Within ML-DFT (r2SCAN), AlGaN₂(0001) contacted by Lu₃Si₅ is found to have an interfacial energy per unit area (γ_int) of 0.07 J m-2. ScNi2 on AlAs(001) was studied in ML-DFT (r2SCAN), where its interfacial energy per unit area (γ_int) equals 0.42 J m-2. Within ML-DFT (r2SCAN), SiGe(110) contacted by ScCo₂ is found to have an interfacial energy per unit area (γ_int) of 0.20 J m-2. ErBi on AlGaN2(10-10) was studied in ML-DFT (r2SCAN), where its interfacial energy per unit area (γ_int) equals 0.42 J m-2.